Surrogate-model predictions

| Formula | Method | Remark | Result |
|---|---|---|---|
| CoAl (110)/WO2 (100) interface | ML-estimated r2SCAN+rVV10 | this method has passed no lab check, and failed one on pairs that react | work of separation (WoS) 2.18 J/m² |
| P6/mmm TiB2(0001) on R-3c LaCuO3(11-20) | ML-estimated r2SCAN+rVV10 | - | work of interfacial separation 7.41 J/m² |
| film of cubic ScPd3 (110) on orthorhombic GdScO3 (001) | ML-estimated r2SCAN+rVV10 | this method failed a lab check: work of separation | work of interfacial separation 2.34 J/m² |
| Pd (111)/Li3PO4 (010) interface | ML-estimated r2SCAN+rVV10 | this method failed a lab check: a work of adhesion's change between two substrates | work of separation (WoS) 0.75 J/m² |
| film of hexagonal MoP (10-11) on hexagonal Cr2AlC (0001) | ML-estimated r2SCAN+rVV10 | - | work of interfacial separation 4.83 J/m² |
| film of orthorhombic RuB2 (001) on cubic CdTe (110) | ML-estimated r2SCAN+rVV10 | this method failed a lab check: work of separation | work of interfacial separation 1.55 J/m² |
| film of orthorhombic Zr3AlN (001) on hexagonal MgMoN2 (0001) | ML-estimated r2SCAN+rVV10 | this method failed a lab check: work of separation | work of interfacial separation 1.84 J/m² |
| Pm-3m NdZn(110) on Pm-3m RuAl(110) | ML-estimated r2SCAN+rVV10 | - | work of interfacial separation 3.3 J/m² |
| film of trigonal TiTe2 (0001) on hexagonal Ru (0001) | ML-estimated r2SCAN+rVV10 | - | work of interfacial separation 1.76 J/m² |
| film of monoclinic Ni3Sn4 (100) on rhombohedral RbTmS2 (0001) | ML-estimated r2SCAN+rVV10 | this method failed a lab check: work of separation | work of interfacial separation 0.42 J/m² |
| film of cubic YRh2 (111) on cubic Rh2P (111) | ML-estimated r2SCAN+rVV10 | - | work of interfacial separation 3.11 J/m² |
| film of cubic TbZn (100) on trigonal CaCd2P2 (0001) | ML-estimated r2SCAN+rVV10 | this method failed a lab check: work of separation | work of interfacial separation 1.89 J/m² |
| Bi (0001)/Ta2C (0001) interface | ML-estimated r2SCAN+rVV10 | this method has passed no lab check, and failed one on pairs that react | work of separation (WoS) 1.96 J/m² |
| film of hexagonal Pt2Ge (10-10) on hexagonal Zn (0001) | ML-estimated r2SCAN+rVV10 | - | work of interfacial separation 2.48 J/m² |
| film of tetragonal Zr3Te (101) on hexagonal CrSb (10-10) | ML-estimated r2SCAN+rVV10 | - | work of interfacial separation 2.24 J/m² |
| film of orthorhombic ScGe (010) on orthorhombic Ag2BaSnS4 (100) | ML-estimated r2SCAN+rVV10 | this method failed a lab check: work of separation | work of interfacial separation 1.29 J/m² |
| Pm-3m NdCd(110) on Pm-3m Ba3SnO(110) | ML-estimated r2SCAN+rVV10 | - | work of interfacial separation 1.06 J/m² |
| film of cubic V3Sb (111) on trigonal CaZn2P2 (0001) | ML-estimated r2SCAN+rVV10 | this method failed a lab check: work of separation | work of interfacial separation 2.96 J/m² |
| film of cubic TaC (100) on tetragonal NbRu (110) | ML-estimated r2SCAN+rVV10 | - | work of interfacial separation 3.62 J/m² |
| film of orthorhombic CaPtO3 (001) on cubic SnTe (100) | ML-estimated r2SCAN+rVV10 | - | work of interfacial separation 1.35 J/m² |
| P-3m1 PtSe2(0001) on P21/c MoO2(100) | ML-estimated r2SCAN+rVV10 | - | work of interfacial separation 0.5 J/m² |
| Pa-3 MgSe2(100) on I4/mmm Sr4As2O(101) | ML-estimated r2SCAN+rVV10 | - | work of interfacial separation 0.86 J/m² |
| Fm-3m TaC(100) on Fm-3m ThO2(110) | ML-estimated r2SCAN+rVV10 | this method failed a lab check: work of separation | work of interfacial separation 0.95 J/m² |
| film of rhombohedral Tl2O (0001) on tetragonal HfO2 (001) | ML-estimated r2SCAN+rVV10 | - | work of interfacial separation 0.4 J/m² |
| Fd-3m Lu2Ti2O7(110) on R-3m NaTmS2(0001) | ML-estimated r2SCAN+rVV10 | - | work of interfacial separation 0.64 J/m² |
| film of cubic CoGa (110) on tetragonal ThCl4 (100) | ML-estimated r2SCAN+rVV10 | this method failed a lab check: work of separation | work of interfacial separation 0.25 J/m² |
| Cd(0001) on Ta3N5(110) (pseudobrookite structure) | ML-estimated r2SCAN+rVV10 | this method failed its lab check | work of separation (WoS) 0.79 J/m² |
| Pnnm CaBr2(010) on P63/mmc BaAgP(10-10) | ML-estimated r2SCAN+rVV10 | - | work of interfacial separation 0.42 J/m² |
| Pt (111)/Al-ended AlB2 (0001) interface | ML-estimated r2SCAN+rVV10 | this method has passed no lab check, and failed one on pairs that react | work of separation (WoS) 4.84 J/m² |
| film of orthorhombic VB (010) on hexagonal YCu5 (10-10) | ML-estimated r2SCAN+rVV10 | - | work of interfacial separation 3.8 J/m² |
| film of orthorhombic Ni2Ge (101) on orthorhombic TiGe2 (010) | ML-estimated r2SCAN+rVV10 | - | work of interfacial separation 2.78 J/m² |
| film of hexagonal Zr5Si3 (10-10) on orthorhombic CrB4 (101) | ML-estimated r2SCAN+rVV10 | - | work of interfacial separation 3.78 J/m² |